Formula, Symmetry, Theory, Average volume per atom [Å³/atom]
barium zinc indium silicide Ba8Zn4In3Si, "Fm-3m, No. 225", ML-r2SCAN meta-GGA, 36